Estimates from a network trained on simulations for real and hypothetical materials.

ML-DFT-r2SCAN gives the Nb–Ga antisite pair in GaNb3 in Pm-3n (charge: 0) a defect formation energy E_form of a closely spaced antisite pair of 0.37 eV.

ML-DFT-r2SCAN gives Mn and Cs on each other's sites in CsMnSb in P4/nmm (charge: 0) a defect formation energy E_form of a closely spaced antisite pair of 3.42 eV.

ML-DFT-r2SCAN gives Y and Zr on each other's sites in Y2Zr2O7 in Fd-3m (charge: 0) a defect formation energy E_form of a closely spaced antisite pair of 1.35 eV.

ML-DFT-r2SCAN gives the Ge–N antisite pair in Ga5Ge3N in P63/mmc (charge: 0) a defect formation energy E_form of a closely spaced antisite pair of 1.90 eV.

ML-DFT-r2SCAN predicts that the Cu–Si antisite pair in CuScSi in P-62m (charge: 0) has a defect formation energy E_form of a closely spaced antisite pair of 1.51 eV.

ML-DFT-r2SCAN gives Mn and Sn on each other's sites in Ba2Pt4MnSn3 in P-4m2 (charge: 0) a defect formation energy E_form of a closely spaced antisite pair of 0.54 eV.

ML-DFT-r2SCAN gives Si and Ti on each other's sites in BaTiSi2O7 in Cmcm (charge: 0) a defect formation energy E_form of a closely spaced antisite pair of 2.45 eV.

ML-DFT-r2SCAN predicts that Ba and O on each other's sites in BaRu3O6 in I-42m (charge: 0) has a defect formation energy E_form of a closely spaced antisite pair of 6.56 eV.

ML-DFT-r2SCAN predicts that the In–Co antisite pair in In4CoSr in Cmcm (charge: 0) has a defect formation energy E_form of a closely spaced antisite pair of 1.19 eV.

ML-DFT-r2SCAN predicts that the La–B antisite pair in La2B3C2 in P2/m (charge: 0) has a defect formation energy E_form of a closely spaced antisite pair of 6.37 eV.

ML-DFT-r2SCAN gives Ge and Rh on each other's sites in Rh3Ge2 in Cmcm (charge: 0) a defect formation energy E_form of a closely spaced antisite pair of 2.54 eV.

ML-DFT-r2SCAN gives Pt and Hf on each other's sites in HfPt5As in P4/mmm (charge: 0) a defect formation energy E_form of a closely spaced antisite pair of 2.59 eV.